{"formula": "Nd₅Tl₃", "sg": "I4/mcm", "xc": "ML-r2SCAN", "lowest plasmon [eV]": 11.7}
{"formula": "PdTiO2", "sg": "I-4", "xc": "ML-r2SCAN+U", "lowest plasmon [eV]": 5.1}
{"formula": "CrNbSe₄", "sg": "Pmma", "xc": "ML-r2SCAN+rVV10", "lowest plasmon [eV]": 20.1}
{"formula": "Ba3In2", "sg": "I4/mmm", "xc": "ML-r2SCAN", "lowest plasmon [eV]": 8.4}
{"formula": "SrSc₅As₈Pt₆", "sg": "Cm", "xc": "ML-r2SCAN", "lowest plasmon [eV]": 16.7}
{"formula": "Sr₂CuAl", "sg": "Amm2", "xc": "ML-r2SCAN", "lowest plasmon [eV]": 9.1}
{"formula": "Mg₃MnIn₈Rh₄", "sg": "P6̄m2", "xc": "ML-r2SCAN", "lowest plasmon [eV]": 12.6}
{"formula": "ZrMn₂Zn", "sg": "Fm3̄m", "xc": "ML-r2SCAN", "lowest plasmon [eV]": 14.7}
{"formula": "BaAl2As2F7", "sg": "Pm", "xc": "ML-r2SCAN+rVV10", "lowest plasmon [eV]": 1.5}
{"formula": "Mg₂Nb₂InFeSn₂", "sg": "P4mm", "xc": "ML-r2SCAN", "lowest plasmon [eV]": 15.6}
{"formula": "Sr₃MgTa₁₂O₁₂", "sg": "P4/mmm", "xc": "ML-r2SCAN", "lowest plasmon [eV]": 14.7}
{"formula": "Ba₂LaAg₆", "sg": "P6/mmm", "xc": "ML-r2SCAN", "lowest plasmon [eV]": 7.9}
{"formula": "Ba₃Sc₆Rh₁₁Au₁₃", "sg": "C2/m", "xc": "ML-r2SCAN", "lowest plasmon [eV]": 10.7}
{"formula": "Ca₃HfAu₄", "sg": "Im3̄m", "xc": "ML-r2SCAN", "lowest plasmon [eV]": 11.2}
{"formula": "HfTiTeP", "sg": "P6₃mc", "xc": "ML-r2SCAN", "lowest plasmon [eV]": 19.1}
{"formula": "RaSr₄Hf₈Pt₆PbAu₂", "sg": "P4̄m2", "xc": "ML-r2SCAN", "lowest plasmon [eV]": 12.1}
{"formula": "La₄Ir₇Ge₆", "sg": "Im3̄m", "xc": "ML-r2SCAN", "lowest plasmon [eV]": 15.1}
{"formula": "La6As5S", "sg": "C2/m", "xc": "ML-r2SCAN+rVV10", "lowest plasmon [eV]": 0.9}
{"formula": "Y4Mg3Cu2Ni14", "sg": "P4/mmm", "xc": "ML-r2SCAN", "lowest plasmon [eV]": 11.7}
{"formula": "SrSc5Ir2", "sg": "Immm", "xc": "ML-r2SCAN", "lowest plasmon [eV]": 11.7}
{"formula": "HfGa₉Pt₉", "sg": "P4₂/mnm", "xc": "ML-r2SCAN", "lowest plasmon [eV]": 16.7}
{"formula": "La2Au6Ge3", "sg": "P-62m", "xc": "ML-r2SCAN", "lowest plasmon [eV]": 12.1}
{"formula": "Sc₅CTe₂S", "sg": "P4/mmm", "xc": "ML-r2SCAN", "lowest plasmon [eV]": 17.0}
{"formula": "Ce₄WPt₅", "sg": "P4/mmm", "xc": "ML-r2SCAN", "lowest plasmon [eV]": 12.4}